- Ga4MnS7 (Cm): ML-r2SCAN and HSE06 static dielectric constant 8.6
- LiSbTe3 (R3m): ML-r2SCAN and r2SCAN+rVV10 static dielectric constant 56.2
- AlSiS3 (C2/m): ML-r2SCAN and r2SCAN+rVV10 static dielectric constant 8.8
- PbScBrO6 (P312): ML-HSE06 static dielectric constant 22.6